Estimates, from a fitted model

For each compound: ML-estimated formation enthalpy [eV/atom]; ML-estimated Debye temperature [K]; ML-estimated shear modulus [GPa]; ML-estimated thermal conductivity λ [W m⁻¹ K⁻¹]; ML-estimated fusion temperature [kelvins]
Fe0.8Co0.2Sb2O4, -1.47, 264, 20.9, 2.2, 1074
Cu2Cl6, -0.59, 180, 7.2, 1.7, 386
Cs3PO4, -2.45, 189, 11.7, 0.8, 1201
Li6Sn2O7, -2.15, 565, 59, 5.2, 1679
Er2NaCl7, -2.50, 192, 10.6, 1.1, 917
ZnCa, -0.24, 263, 17.6, 68, 930
PbMn4, 0.05, 263, 42.5, 4.9, 1255
V3Tl2Ta30Li6, 0.03, 244, 68, 15, 1901